Estimated by a model fitted to DFT

Within ML-estimated HSE06, a single Co interstitial next to Mg occupying one Zr site in monoclinic ZrO2 (P21/c) is found to have a pair binding energy at total charge -1 of 1.01 eV.
Ta on La's site next to Zr on La's site in hexagonal La2O3 was studied in ML-estimated HSE06, where its charge-neutral pair binding energy equals 0.4 eV.
Pd migration by the interstitial mechanism in MgO (Fm-3m) (rock-salt, charge +1) was studied in ML-predicted r2SCAN, where its migration barrier equals 0.45 eV.
The Cr interstitial and As occupying one Al site on neighbouring sites in θ-Al2O3 was studied in ML-HSE06 (remark: shallow levels aren't counted), where its ε(0/-1) above the valence band maximum equals 5.28 eV.
Mg substituting for Si paired with substitutional N on the Si sublattice in c-Si was studied in ML-estimated HSE06, where its reaction energy gain for Mg_Si(0) + N_Si(+1) → Mg_Si–N_Si(+1) equals 2.08 eV.
Within surrogate HSE06, a nearest-neighbor pair of Ni at a Hf site and Nb at a Hf site in monoclinic HfO2 (P21/c) (remark: shallow levels aren't counted) is found to have a -1/-2 ionization level above the VBM of 4.24 eV.
Substitutional Re on the Zr sublattice paired with a F_i interstitial in Hf0.5Zr0.5O2 in hafnia's polar orthorhombic form, with Hf and Zr in alternate (001) planes was studied in ML-estimated HSE06, where its binding energy evaluated at mid-gap equals 0.49 eV.
The Al_Si-In_C pair in 4H-SiC (P63mc) was studied in estimated HSE06, where its pair binding energy (Al_Si(-1) + In_C(+1) → Al_Si–In_C(0)) equals 1.01 eV.
The Te_O substitutional defect in the first coordination shell of the F_i defect in crystalline InGaZnO4, with Ga and Zn ordered in rows was studied in ML-estimated HSE06, where its defect-pair binding energy for Te_O(+2) + F_i(+1) → Te_O–F_i(+3) equals 2.2 eV.
Within surrogate HSE06, the nearest-neighbour pair of a single Ag atom replacing Al and Ti at a site normally held by Al in wurtzite AlN (P63mc) is found to have a binding energy (positive if they attract) (Ag_Al(-2) + Ti_Al(+1) → Ag_Al–Ti_Al(-1)) of 1.31 eV.
C(i) carrying total charge -2 in ZnTe (zinc-blende) was studied in surrogate HSE06, where its migration energy equals 0.91 eV.
Within ML-estimated HSE06, the C_S-Cu_W pair in 2H-WS2 (P63/mmc) (remark: shallow levels aren't counted) is found to have a ε(0/-1) above the valence band maximum of 0.39 eV.
Within ML-estimated HSE06, a nearest-neighbor pair of a Li atom at an interstitial site and As replacing a Ga atom in zinc-blende GaAs (remark: shallow levels aren't counted) is found to have a location of ε(+2/+1) above the valence band edge of 0.24 eV.
Germanium on the gallium site next to zinc replacing a gallium atom in β-Ga2O3 was studied in ML-predicted HSE06, where its complex binding energy for total charge 0 equals 0.52 eV.
Within estimated HSE06, the first-neighbour pair formed by B substituting for Si and the C-on-N substitution in β-Si3N4 (remark: shallow levels aren't counted) is found to have a +1/0 thermodynamic level below the CBM of 5.06 eV.
W in interstitial configuration with charge +1 in bulk 2H-MoS2 was studied in surrogate HSE06, where its activation energy for migration equals 1.35 eV.
The P_O-Sn_Si pair in alpha-quartz SiO2 was studied in surrogate HSE06 (remark: shallow levels aren't counted), where its transition level above valence band (+2/+1) equals 1.52 eV.